Estimates, from a fitted model

For each compound: ML-estimated average atomic volume [Å³/atom]; ML-estimated thermal conductivity λ [W/(m K)]; ML-estimated Debye temperature [K]
Sr2YbTaO6 (Fm-3m), 13.88, 3.13, 412
ScDyB$_4$, 11.01, 52, 788
Ba$_5$SiI$_6$O$_4$, 32.2, 0.89, 147
CsLaCdS$_3$, 30.1, 0.90, 188
CsPr3ZrCu, 36.7, 3.14, 120
BaTi$_{0.77}$Mn$_{0.23}$O$_3$, 12.99, 2.09, 451
KFeAs2O7, 14.09, 3.31, 381
Cs3Co2Cl11, 29.4, 0.78, 139
BaAs$_2$MoO$_8$, 14.83, 1.86, 311
GdNiGe, 18.14, 10.2, 285
Yb$_2$Ga$_9$Pd$_{2.85}$Pt$_{0.15}$, 17.16, 18.0, 265
Tm5InNi2, 23.5, 6.8, 208
Mn$_2$Be$_2$SiO$_7$, 9.51, 5.4, 690
TbMg2VN4, 13.05, 6.2, 508
SrSmFe2O6, 11.76, 5.0, 466
Pr$_{12}$InNb$_7$, 28.1, 1.46, 173
NH$_{10}$SnC$_3$I$_{0.5}$Br$_{2.5}$ (P2$_1$), 14.61, 0.97, 171
EuMn$_2$, 20.1, 2.84, 239
V$_2$H$_6$ClO, 10.14, 3.40, 373
Sc$_2$Ge$_6$H$_{16}$C$_4$N$_4$O$_{15}$, 10.60, 1.89, 353
C5H2NO2, 10.94, 4.15, 308
Hg$_5$Au$_2$, 21.6, 30.4, 105
Mn$_2$Ti$_2$Fe$_2$P$_4$O, 12.73, 4.50, 462
SbTe2Br6, 34.8, 0.59, 125
Cs$_2$NaCoCl$_6$, 27.5, 0.74, 182
GaSi$_2$Pd$_5$, 14.26, 18.0, 298
Ca$_3$Al$_{1.8}$V$_{0.2}$H$_{12}$O$_{12}$, 8.61, 2.36, 536
K$_{0.5}$Cs$_{0.5}$SmO$_2$, 18.33, 2.06, 323
GdTlCo$_4$, 15.23, 11.2, 266
K$_4$Cd$_2$Au$_7$, 25.4, 31.9, 153
MnH7C3SN2O2, 10.84, 1.76, 321
Mn$_4$B, 10.38, 8.0, 543